Rough figures, taken from calculations and perturbed at random

β-Si3N4, C_N substitutional defect adjacent to B occupying one Si site | approximate HSE06 | defect-pair binding energy for B_Si(-1) + C_N(+1) → B_Si–C_N(0): 0.71 eV
4H-SiC [P63mc], single Sc atom replacing Si in the first coordination shell of O substituting for C | approximate HSE06 | binding energy of the +1 complex: 2.46 eV
HfZrO4 [Pc], complex of C in place of one O atom and La substituting for Zr, an ordered alloy | approximate HSE06 (remark: the host may rearrange around C_O–La_Zr(+3); the host may rearrange around C_O(+4)) | pair binding energy for a Fermi level at mid-gap: 1.2 eV
beta-Ga2O3, Sn_Ga-Ti_Ga complex | approximate HSE06 | binding energy in the neutral charge state: 0.09 eV